Surrogate-model predictions

- Ta (100) (Im-3m) grown on PbS (100) (Fm-3m): ML-r2SCAN+rVV10 (remark: this method failed a lab check: work of separation) work of separation (WoS) 2.91 J m-2
- LuMg (110) (Pm-3m) grown on Sn (101) (I41/amd): ML-r2SCAN+rVV10 work of separation (WoS) 2.13 J m-2
- AuZn (110) (Pm-3m) grown on Nb21S8 (110) (I4/m): ML-r2SCAN+rVV10 work of separation (WoS) 3.57 J m-2
- Pd4S (001) (P-421c) grown on Ge (110) (Fd-3m): ML-r2SCAN+rVV10 (remark: this method failed a lab check: work of separation) work of separation (WoS) 3.28 J m-2
- Dy (10-10) (P63/mmc) grown on CaSnO3 (01-12) (R-3): ML-r2SCAN+rVV10 (remark: this method failed a lab check: work of separation) work of separation (WoS) 2.91 J m-2
- RuAl (100) (Pm-3m) grown on WSi2 (001) (I4/mmm): ML-r2SCAN+rVV10 work of separation (WoS) 6.11 J m-2
- Fm-3m Cu(110) on P-3m1 Ni2In3(10-10): ML-r2SCAN+rVV10 work of separation (WoS) 2.99 J m-2
- B6O (01-12) (R-3m) grown on HfZrO4 (001) (P-1) [baddeleyite (001)]: ML-r2SCAN+rVV10 work of separation (WoS) 3.58 J m-2
- Ni (111) (Fm-3m) grown on V8N (100) (P42/mnm): ML-r2SCAN+rVV10 work of separation (WoS) 5.49 J m-2
- TbHg (110) (Pm-3m) grown on BaAg5 (11-21) (P6/mmm): ML-r2SCAN+rVV10 work of separation (WoS) 1.8 J m-2
- CuGaS2 (110) (I-42d) grown on Bi2Sn2O7 (110) (Fd-3m): ML-r2SCAN+rVV10 work of separation (WoS) 0.73 J m-2
- LiB3O5 (100) (Pna21) grown on ZnTe (110) (F-43m): ML-r2SCAN+rVV10 work of separation (WoS) 0.6 J m-2
- Fe3Al2Si4 (001) (Cmcm) grown on Ru (0001) (P63/mmc): ML-r2SCAN+rVV10 work of separation (WoS) 4.77 J m-2
- Pb2ZrTiO6 (110) (I4mm) [perovskite (100)] grown on ZnSe (110) (F-43m): ML-r2SCAN+rVV10 work of separation (WoS) 0.67 J m-2
- NiAl (110) (Pm-3m) grown on SrGa4O7 (110) (C2/c): ML-r2SCAN+rVV10 (remark: this method failed a lab check: work of separation) work of separation (WoS) 1.79 J m-2
- Ti2AlN (10-10) (P63/mmc) grown on Fe (100) (Im-3m): ML-r2SCAN+rVV10 work of separation (WoS) 2.87 J m-2
- P6/mmm CoSn(0001) on F-43m GaSb(100): ML-r2SCAN+rVV10 (remark: this method failed a lab check: work of separation) work of separation (WoS) 2.47 J m-2
- LaPb3 (100) (Pm-3m) grown on Ti2AlN (0001) (P63/mmc): ML-r2SCAN+rVV10 work of separation (WoS) 2.87 J m-2
- Co (110) (Fm-3m) grown on Pr2O2Te (101) (I4/mmm): ML-r2SCAN+rVV10 (remark: this method failed a lab check: work of separation) work of separation (WoS) 1.53 J m-2
- Pd4S (100) (P-421c) grown on MgO2H2 (0001) (P-3m1): ML-r2SCAN+rVV10 (remark: this method failed a lab check: work of separation) work of separation (WoS) 0.73 J m-2
- Bi (0001) (R-3m) grown on Y2BiO2 (101) (I4/mmm): ML-r2SCAN+rVV10 work of separation (WoS) 0.58 J m-2
- Pm-3m LuMg(111) on P63/mmc Li3As(10-10): ML-r2SCAN+rVV10 (remark: this method failed a lab check: work of separation) work of separation (WoS) 1.38 J m-2
- NiAl(110) on TaN-ended TaN(10−11) (tungsten carbide structure): ML-r2SCAN+rVV10 (remark: this method has passed no lab check, and failed one on pairs that react) interfacial cleavage energy 2.89 J m-2
- I-4 Zr3Te(110) on Fm-3m Ca(100): ML-r2SCAN+rVV10 work of separation (WoS) 1.84 J m-2